# Approximate values from a learned model

When the YSi(010)–RuAl(110) interface is calculated with ML-r2SCAN+rVV10 (remark: this method failed a lab check), the ideal work of separation is 2.78 J/m2.